Surrogate-model predictions

Formula	Theory	Remark	Result
Mo3Ga(111) (Pm-3n) on top of lanthanum tristannide (111) (Pm-3m)	ML-estimated r²SCAN+rVV10	-	work of separation (WoS) 3 J m-2
Ir4Si5(001) (P21/m) on top of potassium magnesium hydride (110) (Pm-3m)	ML-estimated r²SCAN+rVV10	this method failed a lab check: work of separation	work of separation (WoS) 1.5 J m-2
cadmium cyanamide (01-12) (R-3m) on top of potassium auride oxide (110) (Pm-3m)	ML-estimated r²SCAN+rVV10	-	work of separation (WoS) 0.4 J m-2
RbSmSe2(0001) (R-3m) on top of BaMg2Bi2(0001) (P-3m1)	ML-estimated r²SCAN+rVV10	-	work of separation (WoS) 0.3 J m-2
NbPd3(001) (I4/mmm) on top of PdGa(100) (P213)	ML-estimated r²SCAN+rVV10	-	work of separation (WoS) 3.3 J m-2
tantalum trisulfide (10-1) (P21/m) on top of MgPd(110) (Pm-3m)	ML-estimated r²SCAN+rVV10	-	work of separation (WoS) 0.9 J m-2
Pm-3m NbRh3(100) on Pnma LaScO3(100)	ML-estimated r²SCAN+rVV10	this method failed a lab check: work of separation	work of separation (WoS) 2.1 J m-2
ErMg(110) (Pm-3m) on top of germanium(100) (Fd-3m)	ML-estimated r²SCAN+rVV10	this method failed a lab check: work of separation	work of separation (WoS) 2.4 J m-2
Cu3Al(100) (Pmmn) on top of Ba5Ta4O15(0001) (P-3m1)	ML-estimated r²SCAN+rVV10	this method failed a lab check: work of separation	work of separation (WoS) 0.5 J m-2
titanium digermanide (010) (Fddd) on top of Ag5SbS4(110) (Cmc21)	ML-estimated r²SCAN+rVV10	this method failed a lab check: work of separation	work of separation (WoS) 1.2 J m-2
copper(111) (Fm-3m) on top of zinc(10-10) (P63/mmc)	ML-estimated r²SCAN+rVV10	-	work of separation (WoS) 2.6 J m-2
dihafnium sulfide (0001) (P63/mmc) on top of zinc telluride (100) (F-43m)	ML-estimated r²SCAN+rVV10	this method failed a lab check: work of separation	work of separation (WoS) 2.2 J m-2
lead(111)/layered boron nitride-type boron nitride (0001) interface	ML-estimated r²SCAN+rVV10	this method failed its lab check	interfacial cleavage energy 0.3 J m-2
P6/mmm FeSn(10-10) on Cmcm NbB(010)	ML-estimated r²SCAN+rVV10	-	work of separation (WoS) 3.2 J m-2
nickel(II) sulfide (11-20) (R3m) on top of Zr3O(0001) (R-3c)	ML-estimated r²SCAN+rVV10	-	work of separation (WoS) 3.8 J m-2
I-42d CuGaSe2(110) on Cmc21 Sr2Nb2O7(010)	ML-estimated r²SCAN+rVV10	-	work of separation (WoS) 0.7 J m-2
cobalt disilicide (111) (Fm-3m) on top of BaAg5(0001) (P6/mmm)	ML-estimated r²SCAN+rVV10	-	work of separation (WoS) 2.1 J m-2
Im-3m Nb(110) on Fm-3m CoSi2(110)	ML-estimated r²SCAN+rVV10	-	work of separation (WoS) 4.5 J m-2
niobium digermanide (10-10) (P6222) on top of gold(110) (Fm-3m)	ML-estimated r²SCAN+rVV10	-	work of separation (WoS) 2.6 J m-2
Hf2Ge(211) (I4/mcm) on top of hafnium disilicide (021) (Cmcm)	ML-estimated r²SCAN+rVV10	-	work of separation (WoS) 3.2 J m-2
Na(110) on TiO2-ended BaTiO3(001) (cubic perovskite structure)	ML-estimated r²SCAN+rVV10	this method failed a lab check: a work of adhesion's change between two substrates	interfacial cleavage energy 1.5 J m-2
magnesium fluoride (101) (P42/mnm) on top of lanthanum chromite (110) (Pnma)	ML-estimated r²SCAN+rVV10	-	work of separation (WoS) 1.3 J m-2
Cmc21 MoP2(010) on R-3c NaNO3(10-14)	ML-estimated r²SCAN+rVV10	this method failed a lab check: work of separation	work of separation (WoS) 0.3 J m-2
Pm-3m TmAu(110) on I4/mmm NbGa3(101)	ML-estimated r²SCAN+rVV10	-	work of separation (WoS) 2.6 J m-2
iridium(110) (Fm-3m) on top of Hf2Ge(101) (I4/mcm)	ML-estimated r²SCAN+rVV10	-	work of separation (WoS) 5.1 J m-2
calcium pyrotantalate (110) (Fd-3m) on top of Y3TaO7(100) (C2221)	ML-estimated r²SCAN+rVV10	-	work of separation (WoS) 2.7 J m-2
CdZnTe2(100) (P-4m2) [zincblende (110)] on top of copper indium sulfide (110) (I-42d)	ML-estimated r²SCAN+rVV10	-	work of separation (WoS) 0.4 J m-2
V8N(110) (P42/mnm) on top of thorium monotelluride (100) (Pm-3m)	ML-estimated r²SCAN+rVV10	-	work of separation (WoS) 3.3 J m-2
P-6m2 LiPd(10-10) on P6/mmm ThNi2(10-10)	ML-estimated r²SCAN+rVV10	-	work of separation (WoS) 3.5 J m-2
gold(100) (Fm-3m) on top of ZrRh3(111) (Pm-3m)	ML-estimated r²SCAN+rVV10	-	work of separation (WoS) 3.4 J m-2
LaMg2(110) (Fd-3m) on top of tellurium(10-10) (P3121)	ML-estimated r²SCAN+rVV10	this method failed a lab check: work of separation	work of separation (WoS) 2.6 J m-2
nickel antimonide (0001) (P63/mmc) on top of niobium diboride (11-20) (P6/mmm)	ML-estimated r²SCAN+rVV10	-	work of separation (WoS) 3.7 J m-2